Surrogate-model predictions

With ML-estimated r2SCAN+rVV10, we obtain for Ag(100)/Cu3Al(001) a work of separation (WoS) of 2.2 J/m2. Calculations on Pm-3n V3Si(111) on P63/mmc Pm(0001) with ML-estimated r2SCAN+rVV10 yield a work of separation (WoS) of 3.33 J/m2. Calculations on Fm-3m TiC(100) on I-42m Cu2CdSnS4(001) with ML-estimated r2SCAN+rVV10 (remark: this method failed a lab check: work of separation) yield a work of separation (WoS) of 0.85 J/m2. Calculations on TiW(110) [bcc (110)]/Cr3Si(110) with ML-estimated r2SCAN+rVV10 yield a work of separation (WoS) of 6.1 J/m2. With ML-estimated r2SCAN+rVV10, we obtain for La10Si8O3(10-10)/NdHg(111) a work of separation (WoS) of 1.76 J/m2. Calculations on NdB3O6(10-1)/orthorhombic SrZrO3(010) with ML-estimated r2SCAN+rVV10 yield a work of separation (WoS) of 1.32 J/m2. With ML-estimated r2SCAN+rVV10, we obtain for Pnnm CuSe2(001) on Fm-3m PtSn2(111) a work of separation (WoS) of 1.07 J/m2. With ML-estimated r2SCAN+rVV10, we obtain for SiGe(110)/Y6WO12(11-20) a work of separation (WoS) of 1.07 J/m2. With ML-estimated r2SCAN+rVV10, we obtain for Pnma MoO3(100) on P21/m PbTi3O7(100) a work of separation (WoS) of 0.28 J/m2. With ML-estimated r2SCAN+rVV10, we obtain for CaZn2P2(0001)/KNdS2(0001) a work of separation (WoS) of 0.41 J/m2. Calculations on ScBO3(10-14)/MgTe(10-10) with ML-estimated r2SCAN+rVV10 yield a work of separation (WoS) of 0.85 J/m2. With ML-estimated r2SCAN+rVV10, we obtain for PdSi(101)/Pd(100) a work of separation (WoS) of 3.68 J/m2.